Machine-learning estimates for materials that may not exist

Formula	Method	Remark	Energy of formation [eV per atom]
indium aluminum silicon tin oxide glass (Al/(In+Al+Si+Sn) = 0.21, Si/(In+Al+Si+Sn) = 0.18, Sn/(In+Al+Si+Sn) = 0.14)	ML-r²SCAN+rVV10	a learned potential made the glass	-2.29
SiLaBON glass (27.7 at.% Si, 6.7 at.% La, 5.2 at.% B, 34.4 at.% O and 26 at.% N)	ML-r²SCAN+rVV10	a learned potential made the glass	-2.19
Te-Sb-Ge glass (30 at.% Sb and 18 at.% Ge, balance Te)	ML-r²SCAN+rVV10	a learned potential made the glass	0.04
amorphous 93.6SiO2·3.2P2O5·3.2Al2O3	ML-r²SCAN+rVV10	a learned potential made the glass	-2.93
As-S-Sb-P glass (36 at.% S, 10 at.% Sb and 7 at.% P, balance As)	ML-r²SCAN+rVV10	a learned potential made the glass	0.00
amorphous Ta83C11Li6 oxide	ML-r²SCAN+rVV10	a learned potential made the glass	-2.92
amorphous Zr58Ga42 oxide	ML-r²SCAN+rVV10	a learned potential made the glass	-3.03
Te-Sb-Ge glass (14 at.% Sb and 7 at.% Ge, balance Te)	ML-r²SCAN+rVV10	a learned potential made the glass	0.07
Ti-Sb-Ge-Se glass (30 at.% Sb, 26 at.% Ge and 12 at.% Se, balance Ti)	ML-r²SCAN+rVV10	a learned potential made the glass	-0.26
non-crystalline Mg-B-Si-C (22 at.% B, 9 at.% Si and 5 at.% C, balance Mg)	ML-DFT (r2SCAN)	a learned potential made the glass	0.03
amorphous Fe52Co36B12	ML-DFT (r2SCAN)	a learned potential made the glass	0.04
Se-In-Ge glass (14 at.% In and 8 at.% Ge, balance Se)	ML-r²SCAN+rVV10	a learned potential made the glass	-0.19
amorphous Zr0.61Sr0.39O0.306N0.87	ML-r²SCAN+rVV10	a learned potential made the glass	-2.04
boron silicon germanium oxide glass (Si/(B+Si+Ge) = 0.42, Ge/(B+Si+Ge) = 0.15)	ML-r²SCAN+rVV10	a learned potential made the glass	-2.59
hafnium silicon zirconium oxide glass (Hf0.53Si0.32Zr0.15O2)	ML-r²SCAN+rVV10	a learned potential made the glass	-3.45
niobium germanium oxide glass (Ge/(Nb+Ge) = 0.47)	ML-r²SCAN+rVV10	a learned potential made the glass	-2.35
Cu-N-Nb glass (36 at.% N and 8 at.% Nb, balance Cu)	ML-DFT (r2SCAN)	a learned potential made the glass	0.23
lutetium aluminum tungsten titanium oxide glass (Al/(Lu+Al+W+Ti) = 0.29, W/(Lu+Al+W+Ti) = 0.18, Ti/(Lu+Al+W+Ti) = 0.17)	ML-r²SCAN+rVV10	a learned potential made the glass	-3.20
Sb-Se-Te-In glass (27 at.% Se, 23 at.% Te and 12 at.% In, balance Sb)	ML-r²SCAN+rVV10	a learned potential made the glass	-0.15
indium silicon oxide glass (Si/(In+Si) = 0.42)	ML-r²SCAN+rVV10	a learned potential made the glass	-2.31
calcium titanium oxide glass (Ti/(Ca+Ti) = 0.37)	ML-r²SCAN+rVV10	a learned potential made the glass	-3.31
Hf-N glass (17 at.% N, balance Hf, density 2.395 g/cm³)	ML-r²SCAN+rVV10	a learned potential made the glass	-0.42
Ge-Te-P glass (43 at.% Te and 10 at.% P, balance Ge)	ML-r²SCAN+rVV10	a learned potential made the glass	0.09
boron silicon magnesium oxide glass (Si/(B+Si+Mg) = 0.32, Mg/(B+Si+Mg) = 0.09)	ML-r²SCAN+rVV10	a learned potential made the glass	-2.70